Calculated results with some random noise added

[approximate HSE06] orthorhombic Si2N2O, substitutional F on the O sublattice next to N on the O site (remark: F_O–N_O(-2) has rearranged away from the named sites): fixed-charge binding energy for F_O(-1) + N_O(-1) → F_O–N_O(-2) = -0.14 eV
[approximate HSE06] silicon, In_Si-Te_Si complex: binding energy for In_Si(-1) + Te_Si(+2) → In_Si–Te_Si(+1) = 1.25 eV
[approximate HSE06] monoclinic HfO2, Sr on Hf's site next to W on Hf's site: energy of the 0/-1 transition below the conduction band bottom = 2.21 eV
[approximate HSE06] hexagonal GaN, Be_Ga-O_N pair: neutral complex dissociation energy = 3.83 eV
[approximate HSE06] 3C-SiC, extra, interstitial H atom beside a missing C atom (remark: the atom fills the vacancy): CBM-referenced depth of ε(+3/+1) = 1.49 eV
[approximate HSE06] ZnSe, interstitially diffusing Be [+2], zinc-blende: migration barrier (in all three dimensions) = 1.1 eV
[approximate HSE06] wurtzite AlN, Ca substituting for Al next to Y substituting for Al: fixed-charge binding energy (q = -1) = 0.22 eV
[approximate HSE06] Hf0.5Zr0.5O2 in hafnia's polar orthorhombic form, with Hf and Zr in alternate (001) planes, Mg at a Hf site (remark: the host may rearrange around Mg_Hf(0)): thermodynamic 0/-1 level above the valence band = 0.89 eV